These calculated values have been blurred a little, so none is exact

At the approximate HSE06 level, C on O's site next to W on Hf's site in monoclinic HfO2 (remark: C_O–W_Hf can rearrange into a lower defect) shows a pair binding energy at total charge +2 of 1.68 eV.